{"formula": "orthorhombic La3NiIr2In2Sn", "sg": "Amm2", "xc": "ML-r²SCAN", "bulk modulus B0 [GPa]": 95}
{"formula": "monoclinic Zn2Ge2AsP3", "sg": "C2", "xc": "ML-r2SCAN+rVV10", "shear modulus [GPa]": 53}